Surrogate-model predictions

We ran ML-estimated r²SCAN+rVV10 on Pnnm CaCl2(010) on F-43m ScNiSb(110) and found that its work per unit area to separate the interface into two free surfaces is 1.2 J m⁻².

When the TaC(100)/Tc(10-11) interface is calculated with ML-estimated r²SCAN+rVV10, the work per unit area to separate the interface into two free surfaces is 3.9 J m⁻².

When Ccce AuSn4(010) on Cmcm NbB(010) is calculated with ML-estimated r²SCAN+rVV10, the work per unit area to separate the interface into two free surfaces is 3.2 J m⁻².

When the Mo(111)/Mg2Ge(111) interface is calculated with ML-estimated r²SCAN+rVV10 (remark: this method failed a lab check: work of separation), the work per unit area to separate the interface into two free surfaces is 3.1 J m⁻².

We ran ML-estimated r²SCAN+rVV10 on P4mm PbTiO3(100) on F-43m NbFeSb(110) and found that its work per unit area to separate the interface into two free surfaces is 1.7 J m⁻².

When the AgAlTe2(103)/WS2(0001) interface is calculated with ML-estimated r²SCAN+rVV10, the work per unit area to separate the interface into two free surfaces is 0.2 J m⁻².

We ran ML-estimated r²SCAN+rVV10 on the Sr2Nb5O9(001)/Pt2Si(101) interface and found that its work per unit area to separate the interface into two free surfaces is 1.7 J m⁻².

When the In(001)/FeAl6(100) interface is calculated with ML-estimated r²SCAN+rVV10, the work per unit area to separate the interface into two free surfaces is 1.3 J m⁻².

We ran ML-estimated r²SCAN+rVV10 on the Ti2C(111)/ScCl3(0001) interface (remark: this method failed a lab check: work of separation) and found that its work per unit area to separate the interface into two free surfaces is 1.5 J m⁻².

When the K2SnCl6(100)/NaMgAs(001) interface is calculated with ML-estimated r²SCAN+rVV10, the work per unit area to separate the interface into two free surfaces is 0.3 J m⁻².

We ran ML-estimated r²SCAN+rVV10 on the Cs2O(0001)/hexagonal GaN(0001)B interface and found that its work per unit area to separate the interface into two free surfaces is 0.8 J m⁻².

We ran ML-estimated r²SCAN+rVV10 on the YSe(100)/PrOBr(001) interface (remark: this method failed a lab check: work of separation) and found that its work per unit area to separate the interface into two free surfaces is 0.7 J m⁻².

When the TiCoSb(110)/tetragonal HfO2(100) interface is calculated with ML-estimated r²SCAN+rVV10, the work per unit area to separate the interface into two free surfaces is 1.6 J m⁻².

When P-62m Pd2Ge(11-21) on Cmcm ZrSi(001) is calculated with ML-estimated r²SCAN+rVV10, the work per unit area to separate the interface into two free surfaces is 3 J m⁻².

We ran ML-estimated r²SCAN+rVV10 on the Mo-terminated MoB2(0001)–Al3Sc(111) interface (remark: this method has passed no lab check, and failed one on pairs that react) and found that its reversible work per unit area to separate the interface into two free surfaces is 3.9 J m⁻².

We ran ML-estimated r²SCAN+rVV10 on Au(001) on HfGeO4(112) (scheelite structure) (remark: this method failed a lab check: a work of adhesion's change between two substrates) and found that its reversible work per unit area to separate the interface into two free surfaces is 1 J m⁻².